ML estimates for known or invented materials (not simulated directly).

[ML-r2SCAN] C7 Cr8 Ir1(11-21) slab (P-6m2): surface energy per unit area = 3.06 J/m^2
[ML-r2SCAN+rVV10 with HSE06 band edges] Tb2O2Te(101) [I4/mmm] with a RbTmO2(10-14) [R-3m] overlayer (remark: 4f levels left out): band offset VBM(RbTmO2) − VBM(Tb2O2Te) = -2.56 eV
[ML-r2SCAN with HSE06 band edges] Ge6Ru3S10O6 (Pa-3), N on O's site (remark: further charges may be stable): E(+1/0) - E_VBM = 0.15 eV
[ML-r2SCAN] Al1 Co1 Fe2(100) slab (Pmmm): work function Φ = 4.57 eV